Li2Mg3SnB4 (P-3m1), (01-14) surface by ML-DFT (r2SCAN) -> electron work function 3.45 eV